Estimated by a model fitted to DFT

crystal; functional; remark; ideal work of separation (W_sep) [J m-2]
BaAu₂O₄(110) [I4₁/a]/sodium arsenide (10-10) [P6₃/mmc] interface; estimated r2SCAN+rVV10; -; 1.74
Fm-3m Pt(110) on R-3m RbHoSe2(10-14); estimated r2SCAN+rVV10; this method failed a lab check: work of separation; 1.7
lanthanum(111) [Fm-3m]/bismuth selenide (0001) [R-3m] interface; estimated r2SCAN+rVV10; this method failed a lab check: work of separation; 2.08
Fm-3m MgO(100) on Pnma AlO2H(100); estimated r2SCAN+rVV10; -; 0.63